Values estimated by a neural network for real and hypothetical materials (not calculations)

formula & symmetry & case & theory & antisite pair formation energy (nearby sites) [eV] \\
\hline
orthorhombic VZn2 & Cmmm & vanadium–zinc anti-site defect pair, charge: 0 & ML-DFT-r2SCAN & 1.10 \\